Estimates, from a fitted model

Each compound, then its ML-estimated formation energy [eV atom⁻¹]
YOs -0.22
Ag3Sc -0.21
tetragonal Ba3I12In2 (P4/mbm) -1.36
Fe2O -0.80
Sm2Pd3F12 -2.79
K2Pd7 -0.04
CaLi3O8Ta3Zr -2.77
CaLa2O4 -3.57
TlAg0.8Cu0.2S2 -0.19
IrMg -0.31
ordered Zn0.5Mg0.5 -0.12
Cs2Hg3Te4 -0.61
sulfur dibromide (SBr2) -0.16
Cu2GeSr -0.33
ordered Mg0.5Hg0.5Te -0.57
FeGeMg2 -0.22
MgSr -0.07
Al6Ce2Co -0.51
monoclinic Ag3AlF6 (P21/c) -2.24
CoF6Rh -1.92
NiSn3 -0.19
Ru0.9W0.1S1.95 -0.67
osmium tetrabromide (OsBr4) -0.31
BrO4Sc3 -3.60